Approximate values from a learned model for real and hypothetical materials:

Calculations on Fe3Se2 in Ibam with ML-r2SCAN+rVV10 yield a product of bulk resistivity and mean free path (ρ_0λ) along the optimal axis of 42.8 ×10⁻¹⁶ Ω m².

Calculations on DyMgPt2Si2 in No. 164 with ML-r²SCAN yield a product of bulk resistivity and mean free path (ρ_0λ) along the optimal axis of 10.5 ×10⁻¹⁶ Ω m².

With ML-r²SCAN, we obtain for Be4Ga2Bi in I-4m2 a product of bulk resistivity and mean free path (ρ_0λ) along the optimal axis of 11.9 ×10⁻¹⁶ Ω m².

With ML-r²SCAN, we obtain for Sc5Mg2NiIr2 in P4/mbm a product of bulk resistivity and mean free path (ρ_0λ) along the optimal axis of 15.9 ×10⁻¹⁶ Ω m².

With ML-r²SCAN, we obtain for V5Al2C3 in No. 166 a product of bulk resistivity and mean free path (ρ_0λ) along the optimal axis of 10.4 ×10⁻¹⁶ Ω m².

With ML-r²SCAN, we obtain for Ti5CoPd4 in P4/mmm a product of bulk resistivity and mean free path (ρ_0λ) along the optimal axis of 9.4 ×10⁻¹⁶ Ω m².

Calculations on Mg2AlGe in No. 11 with ML-r²SCAN yield a product of bulk resistivity and mean free path (ρ_0λ) along the optimal axis of 16.0 ×10⁻¹⁶ Ω m².

Calculations on Mg3Ti2Zr2 in No. 65 with ML-r²SCAN yield a product of bulk resistivity and mean free path (ρ_0λ) along the optimal axis of 17.0 ×10⁻¹⁶ Ω m².

With ML-r²SCAN, we obtain for Y6FeSn5 in No. 65 a product of bulk resistivity and mean free path (ρ_0λ) along the optimal axis of 26.8 ×10⁻¹⁶ Ω m².

With ML-r²SCAN, we obtain for Mg3Al2Ni30Ir15W10 in No. 194 a product of bulk resistivity and mean free path (ρ_0λ) along the optimal axis of 18.8 ×10⁻¹⁶ Ω m².

With ML-r²SCAN, we obtain for Ag4Au3Sn in No. 71 a product of bulk resistivity and mean free path (ρ_0λ) along the optimal axis of 10.6 ×10⁻¹⁶ Ω m².

With ML-r²SCAN, we obtain for MnFeNi2B2 in No. 111 a product of bulk resistivity and mean free path (ρ_0λ) along the optimal axis of 12.0 ×10⁻¹⁶ Ω m².

Calculations on Ba6RhPt in Amm2 with ML-r²SCAN yield a product of bulk resistivity and mean free path (ρ_0λ) along the optimal axis of 36.0 ×10⁻¹⁶ Ω m².

Calculations on Mn4Al13Ni2Au4 in No. 166 with ML-r²SCAN yield a product of bulk resistivity and mean free path (ρ_0λ) along the optimal axis of 18.8 ×10⁻¹⁶ Ω m².

Calculations on HfH2 in No. 139 with ML-r²SCAN yield a product of bulk resistivity and mean free path (ρ_0λ) along the optimal axis of 17.9 ×10⁻¹⁶ Ω m².

Calculations on Ir6C3O2N in C2/m with ML-r²SCAN yield a product of bulk resistivity and mean free path (ρ_0λ) along the optimal axis of 13.1 ×10⁻¹⁶ Ω m².

With ML-r2SCAN+rVV10, we obtain for Y3Al2Br2 in C2/m a product of bulk resistivity and mean free path (ρ_0λ) along the optimal axis of 23.0 ×10⁻¹⁶ Ω m².

With ML-r²SCAN, we obtain for Sc2Sb in I4/mmm a product of bulk resistivity and mean free path (ρ_0λ) along the optimal axis of 16.3 ×10⁻¹⁶ Ω m².

Calculations on Rh2CuZr in No. 99 with ML-r²SCAN yield a product of bulk resistivity and mean free path (ρ_0λ) along the optimal axis of 10.9 ×10⁻¹⁶ Ω m².

With ML-r²SCAN, we obtain for Ca8Cu4Sn8Pd3 in No. 38 a product of bulk resistivity and mean free path (ρ_0λ) along the optimal axis of 14.0 ×10⁻¹⁶ Ω m².

Calculations on Sr2Rh2Al3Pb in No. 1 with ML-r²SCAN yield a product of bulk resistivity and mean free path (ρ_0λ) along the optimal axis of 18.2 ×10⁻¹⁶ Ω m².

Calculations on AsSe in No. 139 with ML-r2SCAN+rVV10 yield a product of bulk resistivity and mean free path (ρ_0λ) along the optimal axis of 9.5 ×10⁻¹⁶ Ω m².

With ML-r²SCAN, we obtain for WIr2Zr8 in Immm a product of bulk resistivity and mean free path (ρ_0λ) along the optimal axis of 13.1 ×10⁻¹⁶ Ω m².

With ML-r²SCAN, we obtain for Ti5AgCo6 in No. 71 a product of bulk resistivity and mean free path (ρ_0λ) along the optimal axis of 16.6 ×10⁻¹⁶ Ω m².

With ML-r²SCAN, we obtain for Ca8Ni2Zr in No. 160 a product of bulk resistivity and mean free path (ρ_0λ) along the optimal axis of 30.4 ×10⁻¹⁶ Ω m².

Calculations on Rh2TaFe in No. 139 with ML-r²SCAN yield a product of bulk resistivity and mean free path (ρ_0λ) along the optimal axis of 9.5 ×10⁻¹⁶ Ω m².

Calculations on Ca2Sc3Bi4 in No. 14 with ML-r2SCAN+rVV10 yield a product of bulk resistivity and mean free path (ρ_0λ) along the optimal axis of 66.2 ×10⁻¹⁶ Ω m².

With ML-r²SCAN, we obtain for Hf8N in No. 44 a product of bulk resistivity and mean free path (ρ_0λ) along the optimal axis of 18.2 ×10⁻¹⁶ Ω m².

Calculations on Ti2Co2PtIn5 in P4/mbm with ML-r²SCAN yield a product of bulk resistivity and mean free path (ρ_0λ) along the optimal axis of 24.4 ×10⁻¹⁶ Ω m².

With ML-r²SCAN, we obtain for Sr2Mo2Zn3Si5 in P-6m2 a product of bulk resistivity and mean free path (ρ_0λ) along the optimal axis of 19.4 ×10⁻¹⁶ Ω m².

Calculations on Hf4Al3Ga9Co4 in No. 62 with ML-r²SCAN yield a product of bulk resistivity and mean free path (ρ_0λ) along the optimal axis of 25.9 ×10⁻¹⁶ Ω m².

Calculations on Cd5Fe4Ag2Pt5 in No. 55 with ML-r²SCAN yield a product of bulk resistivity and mean free path (ρ_0λ) along the optimal axis of 14.9 ×10⁻¹⁶ Ω m².